Estimates, from a fitted model

Each compound, then its ML-estimated Debye temperature [kelvin]
Cr₆LuSi₆: 616
LaCoC₂: 446
HfNbSi: 381
GaB₂Sb₃ [Cc]: 374
YMg₂Ni: 289
GaSiS₃: 273
Sr₄NdP₁₂: 321
LuLaGe₂W₂: 250
PrIr₄Si₂: 309
MgK₂O₂: 392
Y₃Bi₅O₁₂: 307
Sr3Ga2P4: 309
RbYSe₂ [R3̄m]: 236
ScSi₇Ru₂.₂₅Fe₀.₇₅: 569
Tl2Nb3: 235
Al₂Cr₅P: 518
Ge₃Mo₄.₄₃Re₀.₅₇: 427
MgMn₄Sn: 339
GeSSe: 194
TbCr₃InIr₁₀: 300
Ti2.57Ni2Sn0.43: 371
Mn₂O₄Y: 479
MnS₀.₆Si₀.₄: 406
F₃Pd₄As₄: 221